Estimated by a model fitted to DFT

[ML-DFT-HSE06] zinc-blende AlAs in F-43m, interstitial Co next to interstitial Li (remark: shallow levels aren't counted): E(+/0) - E_VBM = 2 eV
[surrogate DFT-HSE06] 2H-MoS2 in P63/mmc, F on S's site next to Fe on Mo's site: pair binding energy (positive = bound) for neutral defects = 0.07 eV
[surrogate DFT-r2SCAN] bulk 2H-Se2W in P6_3/mmc, hexagonal, Sn hopping between interstitial positions, charge state 0: migration barrier = 1.32 eV
[ML-predicted DFT-HSE06] hafnium zirconium oxide (HfZrO4) in Pc, monoclinic, Ta_Zr–S_O pair, alloy in an ordered configuration (remark: shallow levels aren't counted): E(+/0) - E_VBM = 4.58 eV
[surrogate DFT-HSE06] theta-Al2O3 in C2/m, interstitial Cu next to interstitial H: pair binding energy (positive = bound) for Cu_i• + H_i′ -> (Cu_i–H_i)× = 1.1 eV
[ML-predicted DFT-HSE06] wurtzite OZn in P6_3mc, hexagonal, Fe_Zn–Be_Zn pair (remark: shallow levels aren't counted): E(2+/+) - E_VBM = 0.07 eV
[ML-DFT-HSE06] indium gallium zinc oxide (InGaZnO4) in P2/m, monoclinic, F_i–Ba_Ga pair, alloy in an ordered configuration: pair binding energy (positive = bound) for p-type limit, E_F = E_v = 0.71 eV
[estimated DFT-HSE06] calcium fluoride (CaF2) in Fm-3m, cubic, Va_F–Sn_Ca pair (remark: shallow levels aren't counted): E(3+/+) - E_VBM = 4.6 eV
[ML-estimated DFT-HSE06] wurtzite GaN in P63mc, Cl on N's site next to W on Ga's site: pair binding energy (positive = bound) for Cl_N•• + W_Ga••• -> (Cl_N–W_Ga)••••• = -2.59 eV
[ML-predicted DFT-HSE06] c-In2O3, F_O–Be_In pair: pair binding energy (positive = bound) for E_F = E_v + E_g/2 = 0.9 eV
[ML-predicted DFT-HSE06] sinoite (N2OSi2), Sn_Si–Al_Si pair: pair binding energy (positive = bound) for n-type limit, E_F = E_c = -1.04 eV
[ML-DFT-HSE06] monoclinic HfO2 in P2_1/c, monoclinic, Ta_Hf–Sc_Hf pair (remark: shallow levels aren't counted): E(-/2-) - E_VBM = 5.39 eV
[ML-predicted DFT-r2SCAN] fluorite-type NiSi2 in Fm-3m, cubic, migration of the F_Ni–Va_Ni pair: migration barrier = 2.75 eV
[estimated DFT-HSE06] baddeleyite (O2Zr), Va_Zr–Sc_Zr pair: pair binding energy (positive = bound) for n-type limit, E_F = E_c = -0.57 eV
[ML-predicted DFT-HSE06] HfSiO4 in I41/amd, As on O's site next to Ti on Hf's site: pair binding energy (positive = bound) for As_O•• + Ti_Hf× -> (As_O–Ti_Hf)•• = 1.14 eV
[estimated DFT-HSE06] hexagonal La2O3, O_i–Fe_i pair (remark: shallow levels aren't counted): E(3+/2+) - E_VBM = 1.53 eV
[surrogate DFT-HSE06] β-Ga2O3 in C2/m, Ag on Ga's site next to interstitial H (remark: shallow levels aren't counted): E(2+/+) - E_VBM = 0.24 eV
[ML-predicted DFT-r2SCAN] bixbyite O3Sc2 in Ia-3, cubic, Sb hopping between interstitial positions, charge state +1: migration barrier = 1.22 eV
[surrogate DFT-r2SCAN] zinc-blende CdTe in F-43m, cubic, Sn hopping between interstitial positions, charge state +1: migration barrier = 0.69 eV
[estimated DFT-HSE06] O4SiZr in I4_1/amd, tetragonal, vanadium in an interstitial position paired with a vacant Si site: pair binding energy (positive = bound) for Va_Si′ + vanadium_i••• -> (Va_Si–vanadium_i)•• = 4.77 eV
[surrogate DFT-HSE06] 4H-SiC in P63mc, interstitial Cr next to interstitial N: pair binding energy (positive = bound) for Cr_i× + N_i′ -> (Cr_i–N_i)′ = 1.65 eV
[ML-predicted DFT-HSE06] wurtzite AlN in P63mc, As on N's site next to As on N's site (remark: shallow levels aren't counted): E(3+/2+) - E_VBM = 0.29 eV
[ML-DFT-HSE06] rhombohedral AlLaO3 in R-3c, rhombohedral, vanadium hopping between interstitial positions, charge state +5: migration barrier = 2.48 eV
[ML-predicted DFT-HSE06] alpha-OSn, La_Sn–K_Sn pair: pair binding energy (positive = bound) for K_Sn′ + La_Sn• -> (K_Sn–La_Sn)× = 0.33 eV
[surrogate DFT-HSE06] zinc-blende GeSi in F-43m, cubic, Cu_i–O_Si pair, alloy in an ordered configuration (remark: shallow levels aren't counted): E(0/-) - E_VBM = 0.65 eV
[estimated DFT-HSE06] cubic AsB, N_i–Si_B pair: pair binding energy (positive = bound) for Si_B• + N_i× -> (Si_B–N_i)• = 0.13 eV
[ML-estimated DFT-HSE06] periclase (MgO), Va_O–Ba_Mg pair: pair binding energy (positive = bound) for Ba_Mg× + Va_O× -> (Ba_Mg–Va_O)× = 0.83 eV
[surrogate DFT-HSE06] zinc-blende GaP in F-43m, cubic, vanadium hopping between interstitial positions, charge state +1: migration barrier = 1.1 eV
[ML-predicted DFT-HSE06] zinc-blende SZn in F-43m, cubic, Co hopping between interstitial positions, charge state +1: migration barrier = 0.63 eV
[estimated DFT-HSE06] zinc-blende InP in F-43m, cubic, O_i–Va_In pair (remark: shallow levels aren't counted): E(0/-) - E_VBM = 0.7 eV
[ML-DFT-HSE06] C in Fd-3m, Ge on C's site next to Pt on C's site (remark: shallow levels aren't counted): E(2+/+) - E_VBM = 0.49 eV
[surrogate DFT-HSE06] CuAu-I ordered As2GaIn, La_In–Al_In pair, alloy in an ordered configuration: pair binding energy (positive = bound) for neutral defects = 0.04 eV